A fitted model's guesses for known or invented materials (not first-principles results)

Crystal, Method, Remark, n-SBH [eV]
Cr3Si/H-terminated diamond(100), ML-r²SCAN with HSE06 band edges, this method failed a lab check, 4.91
TaB2/Si(110), ML-r²SCAN with HSE06 band edges, this method failed a lab check, 0.45
Zr5Pb3 on O-terminated diamond(001), ML-r²SCAN with HSE06 band edges, this method failed a lab check, 3.05
Au3Cu/AlN(0001), ML-r²SCAN with HSE06 band edges, this method failed a lab check, 2.40
MoNi3/O-terminated diamond(100), ML-r²SCAN with HSE06 band edges, this method failed a lab check, 3.14
VH2/GaP(100), ML-r²SCAN with HSE06 band edges, this method failed a lab check, 1.04
IrSn2/AlN(0001), ML-r²SCAN with HSE06 band edges, this method failed a lab check, 2.57
HfNi2Ga/In2AsP(110), ML-r²SCAN with HSE06 band edges, this method failed a lab check, -0.18
RuGa/Ge(100), ML-r²SCAN with HSE06 band edges, this method failed a lab check, 0.65
Au5Sn/3C-SiC(100), ML-r²SCAN with HSE06 band edges, this method failed a lab check, 0.33
"Ta3Au/Si(111), with N segregation", ML-r²SCAN with HSE06 band edges, this method failed a lab check, 0.43
TaNi3/AlAs(001), ML-r²SCAN with HSE06 band edges, this method failed a lab check, 0.96